These calculated values have been blurred a little, so none is exact.

The predicted hole barrier from the first layer into the second for the junction between Mg0.8125Zn0.1875S and ZnTe0.1875Se0.8125, coherently strained to (001)-oriented GaAs, using approximate HSE06+SOC, is about -1.9 eV.
In this work, the segregation energy (from the interior of GaAs) for substitutional Ge on the Al or Ga site at the AlAs/GaAs(001) heterointerface (1.56·10¹⁴ at./cm²) at the approximate HSE06 level is about 0.01 eV.
The table lists the approximate HSE06 binding energy (positive if they attract) (between neutral defects) for the Ag-Na pair (AgZn–NaZn) in ZnO (zinc oxide) (remark: a level of Na_Zn may be missing) as about 0.9 eV.
This section concerns monolayer CaI2 stacked on monolayer SnS2 (remark: this method failed a lab check: barrier for holes), whose hole barrier from the lower sheet into the upper in approximate r2SCAN+rVV10 with HSE06 band edges is -0.13 eV.
Property: binding energy (positive if they attract) (between neutral defects); system: a zinc divacancy (VZn–VZn) in ZnTe (zinc telluride) (remark: the host may rearrange around v_Zn–v_Zn(0); v_Zn–v_Zn can rearrange into a lower defect); approximate HSE06 value: about 0.7 eV.
As for the W-vacancy pair (WHf–VZr) in ordered Hf0.5Zr0.5O2 (Pc, alloy in an ordered configuration) (remark: the host may rearrange around W_Hf–v_Zr(+1); a level of W_Hf–v_Zr may be missing), the transition level above valence band (+1/0) with approximate PBE0 comes out at about 2.0 eV.
For the segregation energy per defect for a Σ27(115) CSL boundary in copper with S substituted for the tightly packed Cu atom, the approximate r2SCAN (Ansatz, on a learned potential's structure, grain ang: 14, mesh ang: 48) value is about -0.3 eV.
In this work, the hole barrier from the lower sheet into the upper for BN on SnSe2 (remark: this method failed a lab check: barrier for holes) at the approximate r2SCAN+rVV10 with HSE06 band edges level is 0.42 eV.
